triclinic Bi7Na4BaCs (P-1, #2), (021) surface | ML-r2SCAN+rVV10 | work function 3.13 eV
monoclinic Ta4Cu2O11 (P2_1, #4), (001) surface | an ML model of the study of adsorption in HSE06 (starting from r2SCAN's structures) | ΔE_H* (HSE06) 0.23 eV